Surrogate-model predictions

ML-estimated r2SCAN predicts that vacancy-assisted Mn on Ga sites (with V_Ga) [-3] in GaN (wurtzite) has a migration energy of 2.18 eV.
surrogate HSE06 gives the S_O-Se_O pair in θ-Al2O3 (remark: shallow levels aren't counted) a ε(+4/+3) above the valence band maximum of 0.15 eV.
ML-predicted HSE06 predicts that the Cu_i-Cu_i complex in polar orthorhombic HfO2 (remark: shallow levels aren't counted) has a ε(+2/0) referenced to the valence band edge of 4.62 eV.
ML-estimated HSE06 predicts that Cl at a site normally held by C in the first coordination shell of Sb substituting for Si in 4H-SiC has a Fermi-level-dependent binding energy at the valence band's top of -1.97 eV.
ML-predicted HSE06 predicts that Ga_Ge–V_Ge pair in the -1 charge state in Ge (space group Fd-3m) (diamond-cubic) has a migration barrier of 1 eV.
ML-estimated r2SCAN gives the H interstitial with charge +1 in bixbyite In2O3 a kinetic barrier to long-range diffusion of 0.98 eV.
estimated HSE06 gives the Cu_W substitutional defect and a single Si atom replacing W side by side in 2H-WS2 (space group P63/mmc) a charge-neutral pair binding energy of 0.48 eV.
ML-predicted HSE06 gives Mg(C) diffusing via V(C) carrying total charge -3 in diamond a kinetic barrier to long-range diffusion of 7.38 eV.
estimated r2SCAN gives substitutional As on the Si sublattice diffusing with a Si vacancy in fluorite-type CoSi2 an activation energy for migration of 1.99 eV.
surrogate HSE06 predicts that S on O's site next to a vacancy of Sn in α-SnO (space group P4/nmm) has a neutral complex dissociation energy of 1.48 eV.
estimated r2SCAN predicts that Hf atom at an interstitial site carrying total charge +2 in In0.5Ga0.5As, with In and Ga in alternate (001) planes (the real alloy is mostly random) has a long-range migration barrier of 1.15 eV.
surrogate HSE06 predicts that a single N interstitial next to a single C atom replacing N in wurtzite AlN (space group P63mc) (remark: shallow levels aren't counted) has a position of the 0/-1 level above the VBM of 3.58 eV.
ML-r2SCAN predicts that vanadium interstitial migration in zinc blende boron arsenide (-1 charge state) has a migration barrier of 2.33 eV.
estimated DFT-HSE06 predicts that a vanadium interstitial next to a Cl interstitial in Si (remark: shallow levels aren't counted) has a (2+/+) level relative to the valence band maximum of 0.43 eV.
ML-estimated r2SCAN predicts that the As_O-V_O pair [-1] in SiO2 (space group P3221) (α-quartz) has a kinetic barrier to long-range diffusion of 4.64 eV.
estimated r2SCAN gives the N interstitial, q = -3 in CaF2 (fluorite-type) a migration barrier of 1.51 eV.